Estimates only: a machine-learned model predicted what each named method would give, and no value below is a calculation or measurement. Some random noise has been added.

In the case of H_i-Sn_Si in quartz (SiO2) (P3_221), the Eb (neutral pair from neutral constituents, isolated defects minus complex) from ML-estimated DFT-HSE06 is 1.5 eV.
Property: binding energy of the complex (neutral pair from neutral constituents, positive if bound); system: Sr on Ge's site next to interstitial Cr in diamond-cubic Ge (Fd-3m); ML-estimated DFT-HSE06 value: 2.13 eV.
We consider Bi on the Si sublattice at the interface of Nb₃Ge on Si (100) (remark: an idealized interface), for which the ML-estimated DFT-r2SCAN segregation energy (minimum dopant energy over interface sites minus its energy within the semiconductor) is -1.1 eV.
According to ML-estimated DFT-HSE06, the Eb (neutral pair from neutral constituents, > 0 is attractive) for a Se atom occupying a Ge lattice site next to a Fe interstitial in zinc-blende SiGe (an ordered alloy) equals 0.77 eV.
In the ML-estimated DFT-HSE06 description of a defect pair of a Mn atom occupying a Si lattice site and a Zn atom occupying a Ge lattice site (MnSi–ZnGe) in zincblende SiGe (F-43m, an ordered alloy), the binding energy (energy released on pairing) for neutral defects is 0.4 eV.
The work of adhesion (energy per area to part the interface into relaxed surfaces, leaving the impurity where the energy is lower) that ML-estimated r2SCAN+rVV10 assigns to W (110) deposited over B at 11.4 atoms per nm² on TiC (110) (remark: this method has passed no lab check, and failed one on pairs that react) is 3.69 J m-2.
Next is B on Si's site next to Cu on Si's site in zinc-blende SiGe (F-43m, an ordered alloy), where ML-estimated DFT-HSE06 puts the pairing energy for neutral defects (positive if bound) at 0.5 eV.
For a system consisting of Nb_{i}–C_{i} in diamond-cubic Ge (#227), the ML-estimated DFT-HSE06 E_bind (positive if bound) for neutral pair from neutral constituents is 2.1 eV.
As for one Cl atom in an interstitial position at an interface site in the amorphous Hf₀.₉Si₀.₁O₁.₄₅N₀.₃₆/SiGe (100) stack (remark: an idealized interface; a learned potential made the glass), the energy of segregation (dopant at the optimal interface site minus dopant in the semiconductor) with ML-estimated DFT-r2SCAN comes out at -4.3 eV.
For the relaxed interfacial work of separation for Cu (001) on B-terminated TaB₂ (0001) with 11.4 atoms/nm² of Cl between them (remark: not checked against measurements), the ML-estimated DFT-r2SCAN value is 0.45 J m-2.
Our ML-estimated DFT-r2SCAN estimate of the relaxed work of separation (impurity left on the energetically preferred surface) for the Pt (001)/HfSiO₄ (100) junction incorporating Ti at a dose of 6.8e14 cm^-2 (remark: not checked against measurements) is about 1.2 J m-2.
The short answer is that the ML-estimated DFT-r2SCAN relaxed separation work (lower of the values for leaving the impurity on the film or on the substrate) for W (110) deposited over 3.5e14 atoms/cm² of Cr on Nb₂C (0001) (remark: not checked against measurements) is 4.2 J m-2.
The short answer is that the ML-estimated DFT-r2SCAN best-site segregation energy (interface minus semiconductor interior) for the Na interstitial at an interface site in the ScSb/Si (100) stack (remark: an idealized interface) is about -1.49 eV.
Entry for interstitial F next to interstitial O in HfSiO4 (I41/amd): ML-estimated DFT-HSE06 complex binding energy (neutral pair from neutral constituents, energy released on pairing) = 1.0 eV.
Entry for the interface between NiAl (110) and ThO₂ (111) containing C at a coverage of 0.75 ML (remark: this method failed a lab check: a work of adhesion's change between two substrates): ML-estimated r2SCAN+rVV10 impurity-modified work of separation = 0.33 J m-2.
